Ba2ZnGe3 (P63/mmc); ML-DFT-PBEsol; magnetic moment per atom: 0.000 μB/atom
Y5Ti5Sn2Ir4 (I4/mcm); ML-DFT (r2SCAN); unscreened intraband plasma energy: 1.91 eV
CaHf8O17 (R3); ML-DFT (r2SCAN); ∂Eg/∂p: 6 meV/GPa
TiVAgPd2O7 (P-1); ML-DFT (r2SCAN); electron polaron effective mass: 2.16 mₑ